Formula; Functional; Remark; Result
glassy SiTaOx (Si:Ta = 56:44); ML-HSE06; a learned potential made the glass; predicted bandgap energy with band tails included 5.14 eV
glassy Ge–Sb–S (32 at.% Ge, 21 at.% Sb and 47 at.% S); ML-r2SCAN+D3; a learned potential made the glass; predicted band gap excluding tail states 1.46 eV
glassy La-Te-O-N (cation ratio La:Te = 51:49, N/(N+O) = 0.36); ML-r²SCAN; a learned potential made the glass; predicted bandgap energy with band tails included 2.19 eV
amorphous Ga15Te63Se22; ML-r2SCAN+D3; a learned potential made the glass; predicted band gap excluding tail states 0.97 eV
amorphous Sb19Ge10As5Se66; ML-r2SCAN+D3; a learned potential made the glass; predicted band gap excluding tail states 1.57 eV
glassy TaSiAlOx (Ta:Si:Al = 42:34:24); ML-HSE06; a learned potential made the glass; predicted bandgap energy with band tails included 4.87 eV
amorphous Sb41As20Se39; ML-HSE06; a learned potential made the glass; predicted band gap excluding tail states 1.54 eV
glassy SiMgScOx (Si:Mg:Sc = 56:28:16); ML-HSE06; a learned potential made the glass; predicted bandgap energy with band tails included 5.59 eV
glassy Ge–Si–Sb–Te–Se (39 at.% Ge, 11 at.% Si, 8 at.% Sb, 39 at.% Te and 3 at.% Se); ML-r2SCAN+D3; a learned potential made the glass; predicted band gap excluding tail states 1.06 eV
glassy Si–As–Sb–Te (16 at.% Si, 9 at.% As, 29 at.% Sb and 46 at.% Te); ML-r2SCAN+D3; a learned potential made the glass; predicted band gap excluding tail states 1.09 eV
amorphous Mg52Sb48 oxynitride with 20% N; ML-HSE06; a learned potential made the glass; predicted bandgap energy with band tails included 3.08 eV
amorphous Sc60Y20La20 oxide; ML-HSE06; a learned potential made the glass; predicted bandgap energy with band tails included 4.98 eV
glassy Ge–Si–S (10 at.% Ge, 6 at.% Si and 84 at.% S); ML-r2SCAN+D3; a learned potential made the glass; predicted band gap excluding tail states 2.50 eV
glassy Ge–Te–S (47 at.% Ge, 39 at.% Te and 14 at.% S); ML-r2SCAN+D3; a learned potential made the glass; predicted band gap excluding tail states 1.09 eV
glassy Ge–As–Se (58 at.% Ge, 9 at.% As and 33 at.% Se); ML-HSE06; a learned potential made the glass; predicted band gap excluding tail states 1.57 eV
glassy AlSiYOx (Al:Si:Y = 48:48:4); ML-r²SCAN; a learned potential made the glass; predicted bandgap energy with band tails included 4.54 eV